Surrogate-model predictions

Fe(110)/C40-type TaSi2(10−11) interface
functional: estimated r2SCAN+rVV10
remark: this method has passed no lab check, and failed one on pairs that react
work of separation W_sep: 4.1 J/m²

cubic Pd3Sn(111) on a hexagonal MoC(11-20) substrate
functional: estimated r2SCAN+rVV10
work of separation W_sep: 3.5 J/m²